To the reader: each result here is what a machine-learned model estimates the named functional would give, not a calculation or measurement. Some random noise has been added.

Estimated interfacial work of separation (both surfaces relaxed, impurity retained by the one that binds it more strongly) for Pb(111) on Si-terminated caesium chloride-structured RuSi(111) with S at a coverage of 2/3 ML trapped beneath the film (remark: not checked against measurements) (ML-r²SCAN): 0.58 J m-2.
The interfacial work of separation for the Ta(110)/In2O3(110) (bixbyite type) interface with N at a dose of 4.1e14 cm^-2 (remark: not checked against measurements), according to ML-r²SCAN, is 2.1 J m-2.
The value we adopt for the ML-r²SCAN relaxed work of separation (impurity left on the energetically preferred surface) of an interface holding an amount of H equivalent to 1/2 ML between Cu(111) and rock salt-structured LiF(110) (remark: not checked against measurements) is 0.28 J m-2.
Modelling Al3Sc(111) in contact with SiO2(001) (α-cristobalite type) across an interface containing 8.3 atoms/nm² of N (remark: not checked against measurements) with ML-r²SCAN, one finds that the relaxed adhesion energy (work per area to split the interface, minimized over which surface keeps the impurity) is 2.22 J m-2.
The ML-r²SCAN number for the relaxed adhesion energy (work per area to split the interface, minimized over which surface keeps the impurity) of the Ag(111)/HfO2(001) (baddeleyite type) boundary decorated with Mn at a coverage of 1/4 ML (remark: not checked against measurements) is 0.9 J m-2.
Our ML-r²SCAN estimate of the work of adhesion (energy per area to part the interface into relaxed surfaces, leaving the impurity where the energy is lower) for the Mo(110)/Mo-terminated cubic perovskite-structured SrMoO3(001) boundary decorated with O impurities at 6.4e14 cm⁻² (remark: not checked against measurements) is 1.29 J m-2.
Going by ML-r²SCAN, the relaxed work of adhesion for the Sb(0001)/monazite-structured LaPO4(010) stack with 5.4 atoms of S per square nanometre between the layers (remark: not checked against measurements) should be about 0.3 J m-2.
ML-r²SCAN | Sn(100)/TaN(10-11) (ε-TaN type) with Cl at an areal density of 5.4 nm^-2 between film and substrate (remark: not checked against measurements) | relaxed separation energy per unit area | about 0.3 J m-2
The value we adopt for the ML-r²SCAN relaxed separation work (lower of the values for leaving the impurity on the film or on the substrate) of the Sb(0001)/matlockite-structured LaOBr(001) junction incorporating O at 7.3 atoms per nm² (remark: not checked against measurements) is 0.3 J m-2.
As for the Sn(100)/α-MoB-structured WB(110) interface after the addition of 6.3e14 Cl atoms per square centimetre (remark: not checked against measurements), the relaxed separation work (lower of the values for leaving the impurity on the film or on the substrate) with ML-r²SCAN comes out at 0.1 J m-2.
